Machine-learned estimates follow: all values approximate what the named method would give, and none is a calculation or measurement. Some random noise has been added.

This section concerns Zn on Si's site next to interstitial Zn in ZrSiO4 (I41/amd), whose binding energy (positive if they attract) (between neutral defects) in ML-HSE06 hybrid DFT is 6.90 eV.
The value we adopt for the ML-r2SCAN meta-GGA dopant segregation energy of one Be atom in place of a host Si atom at the junction of Mg and Si(110) (remark: an idealized interface) is about -1.1 eV.
We consider the interface between Ag(111) and La2SiO5(-101) containing S at a coverage of 0.60 ML (remark: not checked against measurements), for which the ML-r2SCAN meta-GGA work of separation (relaxed separated slabs minus the joined interface, per unit area, with the impurity on its preferred side) is about 0.25 J/m^2.
With the ML-HSE06 hybrid DFT functional, the Eb for neutral defects (energy cost of separating the pair) for the Ta–Mn complex (Ta_Ge–Mn_Si) in zinc-blende SiGe (F-43m, alloy in an ordered configuration) works out to 2.5 eV.
Based on ML-HSE06 hybrid DFT, the total binding energy (energy released on assembling the neutral cluster from isolated neutral defects) for a complex of one vacancy and two In and two B on adjoining lattice sites in Si is estimated at 4.8 eV.
The ML-r2SCAN meta-GGA data give the segregation energy per dopant atom for N on a host lattice site at the interface of SiGe(110) with an overlayer of NiGe (MnP type) (remark: an idealized interface) as about -2.17 eV.
The E_bind (positive = bound) for neutral defects obtained with ML-HSE06 hybrid DFT for a Mo substitutional complexed with a La substitutional in Ge is about 1.8 eV.
Entry for Tl(0001) bonded to MoB2(01-12) with Cl at 1.33 monolayer coverage in between (remark: not checked against measurements): ML-r2SCAN meta-GGA relaxed interfacial work of separation = 0.8 J/m^2.
For an interface holding Al at a dose of 1.2e15 cm^-2 between Ag(111) and B-terminated TaB2(0001) (remark: not checked against measurements), the ML-r2SCAN meta-GGA relaxed work of adhesion is 1.8 J/m^2.
Q: What is the ML-r2SCAN meta-GGA interfacial segregation energy (energy at the preferred interface site, taking the semiconductor interior as zero) for S on a host lattice site at the plane of contact between PdGa and Si(001) (remark: an idealized interface)? A: about -2.00 eV.
The predicted segregation energy for a single In atom replacing Si at the boundary between Si(111) and a film of TiB2 (AlB2 type) (remark: an idealized interface), using ML-r2SCAN meta-GGA, is -1.0 eV.
System: W(110) on Si-terminated Ti3SiC2(0001) with an amount of S equivalent to 2/3 ML trapped beneath the film (remark: this method has passed no lab check, and failed one on pairs that react); functional: ML-r2SCAN+rVV10; work of adhesion (energy per area to part the interface into relaxed surfaces, leaving the impurity where the energy is lower): about 0.3 J/m^2.
In the case of the Cu3Au(111)/MgO(001) interface with 3/4 ML of H (remark: not checked against measurements), the work of adhesion (energy per area to part the interface into relaxed surfaces, leaving the impurity where the energy is lower) from ML-r2SCAN meta-GGA is about 0.2 J/m^2.
Property: relaxed work of separation; system: the Cr(110)/ZrN(110) boundary decorated with B at a dose of 1.4e15 cm^-2 (remark: this method has passed no lab check, and failed one on pairs that react); ML-r2SCAN+rVV10 value: 4.37 J/m^2.
Property: binding energy (positive if they attract) (between neutral defects); system: the $\mathrm{Vac_{As}}$–$\mathrm{Bi_{As}}$ center in cubic BAs; ML-HSE06 hybrid DFT value: 0.29 eV.
The ML-r2SCAN meta-GGA work of separation (relaxed separated slabs minus the joined interface, per unit area, with the impurity on its preferred side) for Ru(0001) deposited over an amount of Cl equivalent to 0.29 ML on Pd-terminated PdCoO2(0001) (remark: not checked against measurements) is 1.4 J/m^2.
